Estimates from a network trained on simulations.

* amorphous Al54Nb23Hf23 oxide: ML-r²SCAN+rVV10 (remark: a learned potential made the glass) material density 5.29 g cm⁻³